Surrogate-model predictions

cubic ThP(100) on top of tetragonal BaHCl(001) by ML-estimated r2SCAN+rVV10 (remark: this method failed a lab check: work of separation) → work of separation 0.36 J/m²
orthorhombic BaB₂Se₆(001) on top of cubic La₂Zr₂O₇(110) by ML-estimated r2SCAN+rVV10 → work of separation 0.32 J/m²
tetragonal Ti₅Se₄(100) on top of orthorhombic W₂C(010) by ML-estimated r2SCAN+rVV10 → work of separation 2.47 J/m²
I4/m Ti5Te4(100) on P63/mmc Cd(0001) by ML-estimated r2SCAN+rVV10 → work of separation 0.41 J/m²
Nb(110) on N-ended Ta2N(11−21) (ε-Fe2N structure) by ML-estimated r2SCAN+rVV10 (remark: this method has passed no lab check, and failed one on pairs that react) → work of separation 3.83 J/m²
rhombohedral Ni₃S₂(10-11) on top of cubic Ir(100) by ML-estimated r2SCAN+rVV10 → work of separation 3.14 J/m²
orthorhombic HfSi₂(001) on top of cubic Ho₂O₃(110) by ML-estimated r2SCAN+rVV10 (remark: this method failed a lab check: work of separation) → work of separation 1.7 J/m²
hexagonal SrPd₅(11-21) on top of rhombohedral RbLaSe₂(0001) by ML-estimated r2SCAN+rVV10 (remark: this method failed a lab check: work of separation) → work of separation 0.47 J/m²
Cu(001) on LaScO3(001) (orthorhombic perovskite structure) by ML-estimated r2SCAN+rVV10 (remark: this method failed a lab check: a work of adhesion's change between two substrates) → work of separation 1.25 J/m²
hexagonal ZrNi₃(0001) on top of cubic Ir(111) by ML-estimated r2SCAN+rVV10 → work of separation 5.59 J/m²
cubic YRh₂(111) on top of InSe(0001) (P6₃/mmc) by ML-estimated r2SCAN+rVV10 (remark: this method failed a lab check: work of separation) → work of separation 1.59 J/m²
Fm-3m Ir(110) on C2/m NbAs2(001) by ML-estimated r2SCAN+rVV10 → work of separation 4.45 J/m²